GeC3H9Cl in No. 11 | ML-HSE | predicted Eg: 6.1 eV